1. CdMn2P3O12 [C2]: ML-r2SCAN+U hole mass 3.2 m_e
2. amorphous Hf67Ti17Sc16 oxide: ML-r2SCAN (remark: a learned potential made the glass) static dielectric constant 21
3. CaLi2SiSe4 [I-42m]: ML-r2SCAN bulk modulus 40 GPa
4. TiSr3O6 [Cmc2_1]: ML-r2SCAN+U hole mass 4 m_e
5. IrAgLa2O6 [R-3]: ML-r2SCAN, quasi-harmonic to first order mean linear thermal expansion at 300 K by r2SCAN 9 10⁻⁶/K
6. Ge2As2O7 [P21/c]: ML-r2SCAN formation energy -1.5 eV per atom
7. SiO2/HfO2 (amorphous, oxide dipole layer with Ba/In = 75/25): ML-r2SCAN (remark: a learned potential made the glass; this method failed a lab check; the HfO2 is largely crystalline) threshold shift -1.15 V
8. amorphous Ba2Y2O5 on Ge: ML-r2SCAN with hybrid band edges (remark: a learned potential made the glass; this method failed a lab check) electron barrier 2.1 eV
9. Rh4Cu7Ti2Lu [Ima2]: ML-r2SCAN, from the Fermi surface mean plasma frequency 3.2 eV
10. P213 PdGa(111) on P-3m1 BaMg2P2(0001): ML-r2SCAN+rVV10 with HSE06 band edges (remark: this method failed a lab check) electron barrier 0.6 eV
11. Cs2Pd3Te4 [Fmmm], temperature: 300: ML-r2SCAN mean lattice thermal conductivity with one isotope of each element at 300 K by the Boltzmann equation in r2SCAN 0.8 W/(m K)
12. Se56Sb32Si12 glass: ML-r2SCAN+rVV10 (remark: a learned potential made the glass) density 4.6 g/cm³
13. bilayer SiP: ML-r2SCAN+rVV10 (remark: this method failed a lab check) work of separation 0.25 J/m²
14. Ti5ZrN6 [C2/m], (021) slab: ML-r2SCAN work function 2.8 eV
15. I4/mmm SnF4(001) on R-3c Ga2O3(0001): ML-r2SCAN+rVV10 with HSE06 band edges valence offset (film less substrate) -4.2 eV
16. vanadium(IV) sulfate [P4/nbm]: ML-r2SCAN+U estimated band gap 1.4 eV
17. Ba3Sc2Mn3CrO13 [Pbcn], at 300 K: ML-r2SCAN+U isotopically pure lattice thermal conductivity 4 W/(m K)
18. FePtInO5 [P21/m]: ML-HSE06 estimated band gap 2.7 eV
19. Zr2O3Te [Pca2_1], Te interstitial: ML-HSE06 (remark: further charges may be stable) transition level above valence band (+1/0) 0.6 eV
20. AlPa2C2 [P4/nmm]: ML-r2SCAN shear modulus 85 GPa
21. AlSb(001) covered by NbRh3: ML-r2SCAN with HSE06 band edges (remark: this method failed a lab check) electron barrier 1.1 eV
22. ReGa3O8 [P6_322]: ML-optB86b-vdW formation energy -1.8 eV per atom
23. solid solution of bismuth in copper at a temperature of 400 K: ML-r2SCAN free energy of segregation to grain boundaries -1.0 eV
24. Ge2GaSi3 [Pmmm]: ML-r2SCAN formation energy 0.0 eV per atom
25. Cd6IrCoSr [P312]: ML-r2SCAN+U (remark: without LO-TO splitting) highest zone-center phonon frequency 194 cm⁻¹
26. Al2O3/P2O5-doped SiO2 glass (16.7 mol% Al2O3 and 6.8 mol% P2O5): ML-r2SCAN (remark: a learned potential made the glass) static dielectric constant 4.4
27. amorphous SiO2/HfO2 with an oxide layer of 50% Po and 50% Zr: ML-r2SCAN (remark: a learned potential made the glass; this method failed a lab check; the HfO2 is largely crystalline) threshold shift -0.68 V
28. ThAsO4Cl [C2/m]: ML-HSE06 estimated band gap 5.5 eV
29. KRhGe2F8 [P-1]: ML-r2SCAN+rVV10 mean electron effective mass 3 electron masses
30. ZnCdGe2P4 [I-4], (102) slab: ML-r2SCAN surface energy 0.8 J/m²
31. MoSc3N4 [I4/mmm], (001) slab: ML-r2SCAN surface energy 1.4 J/m²
32. GaAlKAsS5 [C2/c], (22-1) slab, from the bulk band edges: ML-r2SCAN+rVV10 ionization potential 6.0 eV